Compound & Symmetry & Case & Method & Remark & Result \\
\hline
ZrSiSe4 & C2 & Zr/Si site exchange, charge: 0 & ML-r2SCAN meta-GGA & - & site-exchange energy for two neighboring atoms 2.0 eV \\
HfCuZn5 & P4/mmm & - & ML-r2SCAN meta-GGA & - & Drude plasma frequency 5.4 eV \\
Mo & Im-3m & dilute S solute & ML-r2SCAN meta-GGA & - & enthalpy of solution from the pure element 1.2 eV \\
a-Ta28Sb22Se50 & - & - & ML-r2SCAN with HSE06's shift & a learned potential made the glass; this method failed a lab check & predicted optical band gap Eg from the Tauc plot 1.6 eV \\